Machine-learning estimates, not calculations

[ML-estimated HSE06] HfO2 (space group Pca21), calcium atom occupying a hafnium site next to a silicon atom occupying a hafnium site (remark: shallow levels aren't counted): energy of the -2/-4 transition above the valence band top = 5.42 eV
[surrogate HSE06] α-quartz SiO2, complex of a Re_Si substitution and tellurium at an oxygen site (remark: shallow levels aren't counted): energy of the 0/-1 transition above the valence band top = 6.02 eV